Learned estimates of DFT results for real and hypothetical materials (not first-principles results).

formula	symmetry	functional	me* [mₑ]
K₃Y(BO₃)₂	Pnnm	ML-r²SCAN	0.57
Li2SnTiO2N2	Pmn21	ML-r²SCAN	0.99
AcThPO₂	P3m1	ML-r²SCAN	0.66
Y₂TiSe₄	P2₁/c	ML-r2SCAN+rVV10	1.37
BaSrSc2Al2Ge2O12	P-1	ML-r²SCAN	0.54
B₁₈H₁₀O₄	P-1	ML-r2SCAN+rVV10	4.2
C₁₀H₆N₂O₆Bi₂	P2₁/m	ML-r2SCAN+rVV10	3.3
Mg2RhO2(SbO3)	P-1	ML-r²SCAN	0.99